# ML estimates for materials that may not exist

When Tm3NiAl3N2 (P-62m, no. 189) is calculated with ML-r²SCAN, the enthalpy of formation is -1.18 eV atom⁻¹.